Surrogate-model predictions

c-Si, Li$_{\mathrm{i}}$–Te$_{\mathrm{Si}}$ pair
functional: ML-HSE
association energy ((Te$_{\mathrm{Si}}$-Li$_{\mathrm{i}}$)$^{•}$ formed from Te$_{\mathrm{Si}}^{×}$ + Li$_{\mathrm{i}}^{•}$, energy cost of separating the pair): 0.43 eV

wurtzite ZnO in P63mc, N on O's site next to Ta on Zn's site
functional: surrogate HSE
association energy ((N$_{\mathrm{O}}$-Ta$_{\mathrm{Zn}}$)$^{••}$ formed from N$_{\mathrm{O}}$′ + Ta$_{\mathrm{Zn}}^{•••}$, energy cost of separating the pair): 2.22 eV

β-Si$_{3}$N$_{4}$, Ta$_{\mathrm{Si}}$–O$_{\mathrm{N}}$ pair
functional: surrogate HSE
association energy ((O$_{\mathrm{N}}$-Ta$_{\mathrm{Si}}$)′′′′ formed from O$_{\mathrm{N}}$′′′ + Ta$_{\mathrm{Si}}$′, energy cost of separating the pair): 1.35 eV

zinc-blende GaP in F-43m, Mn on Ga's site next to Si on Ga's site
functional: estimated HSE
association energy ((Mn$_{\mathrm{Ga}}$-Si$_{\mathrm{Ga}}$)$^{•}$ formed from Mn$_{\mathrm{Ga}}^{×}$ + Si$_{\mathrm{Ga}}^{•}$, energy cost of separating the pair): 0.11 eV

alpha-Al$_{2}$O$_{3}$, Co$_{\mathrm{i}}$–Fe$_{\mathrm{Al}}$ pair
functional: ML-HSE
remark: shallow levels aren't counted
(0/−) acceptor level below the conduction band: 1.48 eV

ordered ferroelectric HfZrO$_{4}$, Sc$_{\mathrm{i}}$ migration, q = +3
functional: surrogate HSE
migration barrier: 2.43 eV

cubic GaAs, Te$_{\mathrm{As}}$–Na$_{\mathrm{Ga}}$ pair
functional: ML-predicted HSE
association energy (neutral pair from neutral constituents, energy cost of separating the pair): 1.89 eV

α-quartz GeO$_{2}$, Mo$_{\mathrm{i}}$ migration, q = +3
functional: ML-r²SCAN
migration barrier: 0.96 eV